Machine-learning estimates, not calculations

surrogate HSE06 predicts that P substituting for O next to a Li atom at an interstitial site in baddeleyite-type HfO2 has a Fermi-level-dependent binding energy at mid-gap of 0.49 eV.